Surrogate-model predictions

| Compound | Theory | Remark | Ideal work of separation [J/m2] |
|---|---|---|---|
| I-42d CuPN2(100) on F-43m InAs(111)A | ML-r²SCAN+rVV10 | - | 1.77 |
| film of orthorhombic NiGe(001) on orthorhombic LaAsTe(001) | ML-r²SCAN+rVV10 | this method failed a lab check: work of separation | 1.24 |